These calculated values have been blurred a little, so none is exact

Q: What does approximate HSE06 give for Fe on Ga's site next to Li on Ga's site in monoclinic Ga2O3?
A: The energy of the 0/-1 transition above the valence band top is 1.44 eV.

Q: What does approximate HSE06 give for C substituting for O directly beside the F-on-O substitution in α-Al2O3 (remark: C_O–F_O(+5) may not be converged; C_O–F_O(+4) may not be converged; the host may rearrange around C_O–F_O(+5))?
A: The thermodynamic charge transition level (+5/+4) from the valence band is 0.6 eV.

Q: What does approximate HSE06 give for the 1NN complex of the Ga monovacancy with the B-on-Ga substitution in wurtzite GaN (remark: B_Ga–v_Ga can rearrange into a lower defect)?
A: The thermodynamic charge transition level (-2/-3) from the valence band is 2.29 eV.

Q: What does approximate HSE06 give for N substituting for O in quartz-type GeO2 (remark: the host may rearrange around N_O(+2))?
A: The ε(+2/+1) referenced to the valence band edge is 1.46 eV.

Task: estimate the approximate HSE06 result for the 1NN complex of an interstitial H atom with the W_Hf substitutional defect in HfZrO4 (space group Pc) (an ordered alloy).
Answer: thermodynamic charge transition level (+1/0) from the valence band 3.68 eV

Q: What does approximate HSE06 give for the nearest-neighbour configuration of the S-on-C substitution and a vacancy left by a missing C atom in 4H-SiC (space group P63mc) (remark: S_C–v_C(+4) may not be converged)?
A: The E(+4/+3) − E_VBM is 0.48 eV.

Q: What does approximate HSE06 give for a Ti_Hf substitution beside Ca substituting for Hf in monoclinic HfO2 (remark: the host may rearrange around Ca_Hf–Ti_Hf(0))?
A: The thermodynamic 0/-2 level above the valence band is 1.58 eV.

Task: estimate the approximate HSE06 result for the Pt-on-Si substitution in the first coordination shell of C at a site normally held by Si in c-Si.
Answer: 0/-1 level relative to the VBM 0.83 eV

Q: What does approximate HSE06 give for a nearest-neighbor pair of the N vacancy and a Ge_Al substitution in wurtzite AlN?
A: The transition level above valence band (+2/+1) is 3.45 eV.

Q: What does approximate HSE06 give for Ga on the Zn sublattice in the first coordination shell of a vacancy on the In sublattice in InGaZnO4 (space group P2/m) (an ordered alloy) (remark: Ga_Zn–v_In(+2) can rearrange into a lower defect; the host may rearrange around Ga_Zn–v_In(+2); a lower state of Ga_Zn–v_In(+2) may be missing; the host may rearrange around Ga_Zn–v_In(+1); Ga_Zn–v_In can rearrange into a lower defect)?
A: The ε(+2/+1) above the valence band maximum is 0.56 eV.